Output of a DFT surrogate for possibly hypothetical materials (not simulated directly)

According to ML-HSE06 on a learned potential's paths, diffusion of interstitial beryllium in beryllium telluride [F$\bar{4}$3m, #216] (ion charge: 2, path: the easiest) has a barrier height for migration of 0.3 eV.
According to ML-r2SCAN on a learned potential's paths, diffusion of interstitial beryllium in anti-bixbyite beryllium nitride (ion charge: 2, path: the easiest) has a barrier height for migration of 0.8 eV.